Machine-learning estimates, not calculations

formula  functional  remark  result
F-43m ScPdSb(110) on R-3m RbLaSe2(10-14)  surrogate r2SCAN+rVV10  -  work per unit area to separate the interface into two free surfaces 0.8 J m-2
Os (0001) deposited on PbWO₄ (001) (scheelite structure)  surrogate r2SCAN+rVV10  this method failed a lab check: a work of adhesion's change between two substrates  reversible work per unit area to separate the interface into two free surfaces 1.11 J m-2
Pm-3m Ti3AlN(100) on I4/mmm MoSi2(001)  surrogate r2SCAN+rVV10  -  work per unit area to separate the interface into two free surfaces 3.18 J m-2
tetragonal MgF₂ (110)/cubic BaO (100) stack  surrogate r2SCAN+rVV10  -  work per unit area to separate the interface into two free surfaces 0.41 J m-2
orthorhombic Sr₂Ta₂O₇ (010)/cubic OsSi (110) stack  surrogate r2SCAN+rVV10  -  work per unit area to separate the interface into two free surfaces 0.92 J m-2
tetragonal NbAs (001)/tetragonal Y₂BiO₂ (101) stack  surrogate r2SCAN+rVV10  -  work per unit area to separate the interface into two free surfaces 2.17 J m-2
tetragonal V₃B₂ (110)/cubic RuAl (110) stack  surrogate r2SCAN+rVV10  -  work per unit area to separate the interface into two free surfaces 6.36 J m-2
P-3m1 Ti2O(10-10) on P42/mnm MoO2(100)  surrogate r2SCAN+rVV10  -  work per unit area to separate the interface into two free surfaces 4.51 J m-2
Pd (001) deposited on Ti-terminated Ti₅Si₃ (0001) (Mn5Si3 structure)  surrogate r2SCAN+rVV10  this method has passed no lab check, and failed one on pairs that react  reversible work per unit area to separate the interface into two free surfaces 4.89 J m-2
4H SiC (0001)A/rhombohedral CrCl₃ (0001) stack  surrogate r2SCAN+rVV10  -  work per unit area to separate the interface into two free surfaces 0.43 J m-2
tetragonal CuMnAs (100)/trigonal PtSe₂ (0001) stack  surrogate r2SCAN+rVV10  -  work per unit area to separate the interface into two free surfaces 1.09 J m-2
Cmcm TiSi2(001) on Pmmn Cu3Al(100)  surrogate r2SCAN+rVV10  -  work per unit area to separate the interface into two free surfaces 2.74 J m-2